Surrogate-model predictions

formula; theory; remark; interfacial work of separation [J/m^2]
Pm-3m Pd3Sn(111) grown on R-3c InF3(01-12); ML-predicted r²SCAN+rVV10; this method failed a lab check: work of separation; 0.71
Mo(110) coating on Ni2B(112) (CuAl2 structure); ML-predicted r²SCAN+rVV10; this method has passed no lab check, and failed one on pairs that react; 4.94
Ir(001) on Ti-ended Ti3AlC2(0001) (312 MAX structure); ML-predicted r²SCAN+rVV10; this method has passed no lab check, and failed one on pairs that react; 6.77
R-3m Ti8C5(01-12) on P-6m2 NbN(10-10); ML-predicted r²SCAN+rVV10; -; 2.57